Properties predicted by machine learning for possibly hypothetical materials (not calculations):

With ML-r²SCAN, we obtain for monoclinic Ca<sub>2</sub>Nb<sub>2</sub>Br<sub>7</sub>Cl<sub>7</sub> [P2<sub>1</sub>/m] a bulk modulus K of 10.7 GPa. Calculations on the rhombohedral Ba<sub>3</sub>Nb<sub>2</sub>O<sub>8</sub> (01-12)/cubic GeTe (111) heterojunction with ML-r2SCAN+rVV10 with HSE06 band edges yield a valence band offset E<sub>v</sub>(Ba<sub>3</sub>Nb<sub>2</sub>O<sub>8</sub>) − E<sub>v</sub>(GeTe) of -3.93 eV.